Surrogate-model predictions

bulk 2H-MoS2, Lu on Mo's site next to a vacancy of Mo by ML-HSE06 => pair binding energy at total charge 0 1.19 eV
θ-Al2O3, single Cu interstitial as a nearest neighbour of Hf substituting for Al by ML-predicted HSE06 => neutral complex dissociation energy 2.04 eV